Estimated by a model fitted to DFT

Within surrogate HSE06, migration of the sulfur interstitial in rutile stannic oxide (space group No. 136) (net charge +4) is found to have a migration barrier of 1.71 eV. Cd on Si's site next to Hf on Si's site in β-Si3N4 (space group P63/m) was studied in ML-predicted HSE06 (remark: shallow levels aren't counted), where its (0/-1) CTL below the CBM equals 4.84 eV. The rhenium-germanium pair (Re_Si–Ge_Si) in alpha-quartz silicon dioxide (space group No. 154) was studied in ML-estimated HSE06, where its binding energy (Ge_Si⁰ + Re_Si⁺³ ⇌ (Ge_Si-Re_Si)⁺³, > 0 is attractive) equals -0.29 eV. Within ML-predicted HSE06, B on La's site next to interstitial Cr in hexagonal La2O3 (space group P-3m1) is found to have a binding energy (B_La⁰ + Cr_i⁺⁴ ⇌ (B_La-Cr_i)⁺⁴, > 0 is attractive) of 1.87 eV. The calcium-arsenic pair (Ca_La–As_Al) in rhombohedral lanthanum aluminum oxide (space group No. 167) was studied in ML-predicted HSE06, where its binding energy (As_Al⁺² + Ca_La⁻¹ ⇌ (As_Al-Ca_La)⁺¹, > 0 is attractive) equals 0.39 eV. Within ML-predicted HSE06, the sulfur-lutetium pair (S_O–Lu_Hf) in ferroelectric orthorhombic hafnium dioxide is found to have a binding energy (Fermi level at the conduction band minimum, > 0 is attractive) of 0.08 eV. S migration by the interstitial mechanism in Sc2O3 (space group Ia-3) (bixbyite, charge +2) was studied in ML-predicted r²SCAN, where its migration barrier equals 1.58 eV. Within ML-HSE06, the fluorine-vacancy pair (F_i–V_N) in wurtzite gallium(III) nitride (remark: shallow levels aren't counted) is found to have a (+2/0) CTL above the VBM of 1.19 eV. Within ML-estimated r²SCAN, diffusion of the Cu_Si-V_Si complex in diamond-cubic silicon (space group No. 227) (net charge 0) is found to have a migration barrier of 1.07 eV. The silicon-carbon pair (Si_Ce–C_O) in ceria (cerium(IV) oxide) (space group No. 225) was studied in ML-estimated HSE06 (remark: shallow levels aren't counted), where its (+4/+2) CTL below the CBM equals 1.17 eV. Within surrogate HSE06, the manganese-yttrium pair (Mn_i–Y_Ga) in zinc-blende gallium(III) arsenide (space group No. 216) is found to have a binding energy (neutral pair from neutral constituents, > 0 is attractive) of 0.18 eV. Diffusion of the Cu_Zn-V_Zn complex in zinc-blende ZnSe (space group No. 216) (doubly negative) was studied in ML-r²SCAN, where its migration barrier equals 1.31 eV. Within ML-estimated HSE06, a vacancy of Zn next to interstitial N in zinc-blende ZnS (space group F-43m) is found to have a binding energy (V_Zn⁰ + N_i⁺² ⇌ (V_Zn-N_i)⁺², > 0 is attractive) of 2.35 eV. Migration of the vanadium interstitial in zinc-blende cadmium telluride (space group No. 216) (triply positive) was studied in ML-r²SCAN, where its migration barrier equals 1.05 eV. The manganese-magnesium pair (Mn_Al–Mg_Al) in theta-aluminium oxide (space group No. 12) was studied in surrogate HSE06, where its binding energy (Mg_Al⁻¹ + Mn_Al⁺¹ ⇌ (Mg_Al-Mn_Al)⁰, > 0 is attractive) equals 0.64 eV. Ti on Ca's site next to interstitial K in CaF2 (space group Fm-3m) was studied in estimated HSE06, where its binding energy (Ti_Ca⁻¹ + K_i⁰ ⇌ (Ti_Ca-K_i)⁻¹, > 0 is attractive) equals 1.05 eV. Migration of the manganese interstitial in ordered zinc-blende In0.5Ga0.5As (space group No. 115) (net charge 0) was studied in ML-predicted r²SCAN, where its migration barrier equals 0.35 eV. The gallium-iron pair (Ga_Hf–Fe_Hf) in ordered Hf0.5Zr0.5O2 (space group No. 7) (atomically ordered alloy) was studied in ML-predicted HSE06, where its binding energy (Fe_Hf⁰ + Ga_Hf⁻¹ ⇌ (Fe_Hf-Ga_Hf)⁻¹, > 0 is attractive) equals 0.22 eV. The carbon-arsenic pair (C_O–As_O) in magnesia (space group No. 225) was studied in ML-predicted HSE06, where its binding energy (As_O⁺¹ + C_O⁺⁴ ⇌ (As_O-C_O)⁺⁵, > 0 is attractive) equals 1.88 eV. Co migration by the interstitial mechanism in BN (space group F-43m) (zinc-blende, charge 0) was studied in ML-estimated r²SCAN, where its migration barrier equals 0.88 eV. The strontium-iron pair (Sr_Ga–Fe_Ga) in β-gallia was studied in ML-HSE06 (remark: shallow levels aren't counted), where its (+1/0) CTL above the VBM equals 0.68 eV. Within ML-HSE06, the zinc-iron pair (Zn_Be–Fe_Be) in α-beryllia (remark: shallow levels aren't counted) is found to have a (+1/0) CTL above the VBM of 3.5 eV. Migration of the aluminum interstitial in bixbyite yttrium(III) oxide (space group No. 206) (singly negative) was studied in surrogate r²SCAN, where its migration barrier equals 1.36 eV. The chlorine-arsenic pair (Cl_S–As_Mo) in 2H-molybdenum(IV) sulfide was studied in surrogate HSE06 (remark: shallow levels aren't counted), where its (0/-1) CTL above the VBM equals 1.34 eV. The tungsten-magnesium pair (W_B–Mg_B) in cubic boron arsenide (space group No. 216) was studied in ML-estimated HSE06, where its binding energy (Mg_B⁻¹ + W_B⁺² ⇌ (Mg_B-W_B)⁺¹, > 0 is attractive) equals 0.86 eV. C on N's site next to Mn on Al's site in wurtzite AlN (space group P63mc) was studied in surrogate HSE06, where its binding energy (C_N⁺³ + Mn_Al⁺² ⇌ (C_N-Mn_Al)⁺⁵, > 0 is attractive) equals 0.26 eV. Within ML-HSE06, an oxygen divacancy (V_O–V_O) in monoclinic zirconium oxide (space group No. 14) is found to have a binding energy (V_O⁺¹ + V_O⁺² ⇌ (V_O-V_O)⁺³, > 0 is attractive) of -0.24 eV. Within estimated HSE06, the hydrogen-scandium pair (H_i–Sc_Si) in 4H-silicon carbide is found to have a binding energy (Sc_Si⁻¹ + H_i⁻¹ ⇌ (Sc_Si-H_i)⁻², > 0 is attractive) of -0.02 eV. Migration of the niobium interstitial in zinc-blende indium(III) phosphide (space group No. 216) (net charge 0) was studied in ML-r²SCAN, where its migration barrier equals 1.2 eV. Migration of the palladium interstitial in bixbyite indium sesquioxide (space group No. 206) (net charge +4) was studied in ML-HSE06, where its migration barrier equals 1.62 eV. The gallium-bismuth pair (Ga_C–Bi_C) in diamond (carbon) was studied in surrogate HSE06 (remark: shallow levels aren't counted), where its (+2/+1) CTL above the VBM equals 1.17 eV. The complex formed by a vanadium interstitial and aluminum on the silicon site in zircon-type hafnium orthosilicate was studied in ML-HSE06, where its binding energy (Al_Si⁻¹ + vanadium_i⁻¹ ⇌ (Al_Si-vanadium_i)⁻², > 0 is attractive) equals -0.2 eV.